| Formula | Symmetry | Case | Functional | Remark | Formation energy ΔE_f with the Fermi level at the center of the bandgap [eV] |
|---|---|---|---|---|---|
| monoclinic Bi11 F36 Sb1 | C2, #5 | antimony-on-bismuth antisite defect (Sb(Bi)), defect formation energy minimized over growth conditions | ML-r²SCAN with HSE06 band edges | further charges may be stable | 0.15 |